# Learned estimates of DFT results for materials that may not exist (not simulated directly)

an ML model of the study of adsorption in HSE06+D4 (starting from r2SCAN's structures) gives the (0001) facet of barium magnesium oxide Ba₂MgO₃ (P3̄m1) an energy of adsorption of hydrogen from D4-corrected HSE06 of 0.11 eV. ML-RPBE gives the (010) facet of Cu-Sn compound Cu₃Sn (Cmcm) a RPBE ΔE_ads(*H) of -0.17 eV. ML-RPBE predicts that the (0001) surface of Mg2PdAl6 (P-3m1) has a RPBE ΔE_ads(*H) of 0.02 eV. ML-r²SCAN gives the cobalt metal(111) surface (Fm3̄m) an E_ads(H) from r2SCAN of -0.58 eV.